Machine-learning estimates, not calculations

{"formula": "hexagonal NbB2(11-20) covered by 3C-Ag(111)", "xc": "ML-predicted r2SCAN+rVV10", "work of separation [J/m²]": 2.34}
{"formula": "hexagonal TaB2(10-11) covered by cubic FeNi3(111)", "xc": "ML-predicted r2SCAN+rVV10", "work of separation [J/m²]": 4.33}
{"formula": "cubic VH2(111) covered by tetragonal Hf2Ge(101)", "xc": "ML-predicted r2SCAN+rVV10", "work of separation [J/m²]": 2.38}
{"formula": "cubic MgAl2O4(100) covered by cubic LaMg(110)", "xc": "ML-predicted r2SCAN+rVV10", "remark": "this method failed a lab check: work of separation", "work of separation [J/m²]": 2.24}
{"formula": "tetragonal Ta2Ni(101) covered by cubic CoAl(110)", "xc": "ML-predicted r2SCAN+rVV10", "work of separation [J/m²]": 4.6}
{"formula": "cubic CsAu(110) covered by orthorhombic CaTiO3(100)", "xc": "ML-predicted r2SCAN+rVV10", "work of separation [J/m²]": 0.59}
{"formula": "hexagonal TlInS2(0001) covered by body-centered cubic Ta(100)", "xc": "ML-predicted r2SCAN+rVV10", "remark": "this method failed a lab check: work of separation", "work of separation [J/m²]": 0.85}
{"formula": "tetragonal Co2B(110) covered by cubic LaPb3(100)", "xc": "ML-predicted r2SCAN+rVV10", "work of separation [J/m²]": 3.11}